Surrogate-model predictions

Task: estimate the surrogate HSE06 result for O on Se's site next to interstitial F in zinc-blende ZnSe (F-43m).
Answer: association energy for O_Se(0) + F_i(0) → O_Se–F_i(0) 0.48 eV

Task: estimate the ML-HSE06 result for a complex of interstitial F and one Sn atom in place of a host C atom at nearest-neighbour separation in 4H-SiC.
Answer: binding energy (positive if they attract) (Sn_C(0) + F_i(+1) → Sn_C–F_i(+1)) 1.16 eV

Q: What does ML-HSE06 give for Al on Ga's site next to O on P's site in zinc-blende GaP (F-43m)?
A: The binding energy for E_F pinned at the conduction band's bottom is 0.55 eV.

Q: What does surrogate HSE06 give for the Mg_Si substitutional defect and one Be atom in an interstitial position on neighbouring sites in α-quartz SiO2 (P3221)?
A: The energy gain upon Mg_Si(0) + Be_i(+2) → Mg_Si–Be_i(+2) is 2.09 eV.

Task: estimate the ML-predicted HSE06 result for Ni at an interstitial site and interstitial Fe side by side in wurtzite BeO (remark: shallow levels aren't counted).
Answer: ε(+4/+3) above the valence band maximum 1.88 eV

Q: What does ML-predicted HSE06 give for a complex of an extra, interstitial Cr atom and a H interstitial in wurtzite GaN?
A: The binding energy (positive if they attract) (Cr_i(+2) + H_i(+1) → Cr_i–H_i(+3)) is -0.5 eV.

Task: estimate the ML-HSE06 result for a complex of Ge at a Ga site and substitutional Sr on the Ga sublattice in beta-Ga2O3 (C2/m).
Answer: pair binding energy for a Fermi level at the conduction band's bottom 0.48 eV

Q: What does ML-HSE06 give for substitutional I on the O site next to B on the Al sublattice in α-Al2O3?
A: The binding energy of the pair in charge state +4 is 1.33 eV.